Approximate values from a learned model for real and hypothetical materials (not first-principles results):

When Cu (111) on CaCO₃ (101̄4) is calculated with ML-r²SCAN+rVV10 with HSE06 band edges, the electron Schottky barrier is 3.73 eV.

When CsEuO2 (I4/mmm) is calculated with ML-r2SCAN, the estimated Eg is 0.17 eV.

We ran ML-r²SCAN+rVV10 with HSE06 band edges on the silver self-interstitial (Agᵢ) in AgNa₂Sb (Cmcm) (under the most favorable growth conditions for the defect) (remark: further charges may be stable) and found that its defect formation energy at mid-gap is 1.04 eV.

When the CuCs₂F₄(110) surface (Cmce) (from the bulk band edges) is calculated with ML-r2SCAN, the ionisation energy is 4.65 eV.

We ran ML-r²SCAN with HSE06 band edges on LaGa₂ on a c-BN (001) substrate (remark: this method failed a lab check) and found that its electron Schottky barrier is 3.28 eV.

We ran ML-r2SCAN on U and Sn on each other's sites in PmTm3U4In9Sn3 (P4/mmm) (charge: 0) and found that its energy cost of swapping two nearby atoms is 1.43 eV.

We ran ML-HSE06+SOC on the GaSb₀.₉₃₇₅As₀.₀₆₂₅/Al₀.₃₇₅In₀.₆₂₅As interface, strained to GaAs (001) (remark: this method failed a lab check) and found that its conduction band offset Ec(In₀.₆₂₅Al₀.₃₇₅As) − Ec(GaAs₀.₀₆₂₅Sb₀.₉₃₇₅) is -0.23 eV.

We ran ML-r²SCAN with HSE06 band edges on a zinc atom occupying a gallium lattice site (Zn_Ga) in GaN (P6₃mc) (under the most favorable growth conditions for the defect) (remark: further charges may be stable) and found that its defect formation energy at mid-gap is 1.53 eV.

When V_Ga migration in Ga₃C (P1̄) (path: the easiest) is calculated with ML-r²SCAN on a learned potential's paths, the migration energy barrier is 0.46 eV.

We ran ML-r2SCAN on InP₆As₄ (P6̄m2) and found that its G is 16.0 GPa.

We ran ML-r²SCAN+U on KCrVAs₂O₁₀H₂ (P1) and found that its hole effective mass is 7.0 m_e.

We ran ML-r²SCAN+U on Al2SbO6 (P42/mnm) and found that its bulk modulus B is 219 GPa.

When the neutral molybdenum vacancy (V_Mo) in Pd₁₄Mo₃Mg₁₆Y₂ (I4/mmm) (μ_Mo at the Mo-rich limit) is calculated with ML-r2SCAN, the formation enthalpy is 0.35 eV.

When NBrO₃ (P2₁2₁2₁) is calculated with ML-r2SCAN, the electronic dielectric permittivity εel (r2SCAN meta-GGA) is 3.57.

We ran ML-PBEsol on the Nb₂Zr₃GeC₄(101̄2) surface (P6₃/mmc) and found that its E_vac − EF is 3.66 eV.

When Pd₃La₆Ca₂N₂O₁₉ (Cm) is calculated with ML-r2SCAN, the static dielectric constant is 17.2.

When the (110) surface of Mg2Rh5SiB2 (P4/mbm) is calculated with ML-r2SCAN, the E_vac − EF is 4.31 eV.

When Au in Ni at 900 K is calculated with ML-r2SCAN, the GB segregation free energy is -0.59 eV.

We ran ML-HSE06+SOC on the GaSb₀.₅₆₂₅As₀.₄₃₇₅/InAs interface, strained to InP (001) (remark: this method failed a lab check) and found that its valence band offset Ev(GaAs₀.₄₃₇₅Sb₀.₅₆₂₅) − Ev(InAs) is 0.29 eV.

When Er on In's site in MgIn2SnAs4 (I-42m) (in the growth that favours it most) is calculated with ML-r²SCAN+rVV10 with HSE06 band edges (remark: further charges may be stable), the defect formation energy at mid-gap is 1.64 eV.

When the neutral phosphorus vacancy (V_P) in Mn₂Mg₃P₁₈ (Fd3̄m) (μ_P at the P-rich limit) is calculated with ML-r2SCAN, the formation enthalpy is 0.92 eV.

When a Mn₃Zr/amorphous SiO₂ gate stack is calculated with ML-r2SCAN (remark: a learned potential made the glass), the unrelaxed interfacial separation energy per unit area is 2.26 J/m².

We ran ML-r²SCAN, from the Fermi surface on Sn₃AuMg₃ (C2/m) and found that its average unscreened plasma frequency is 4.60 eV.

We ran ML-r2SCAN on Al3NiAg2Rh2 (P4/mmm) and found that its Drude plasma energy ħΩ_p is 5.22 eV.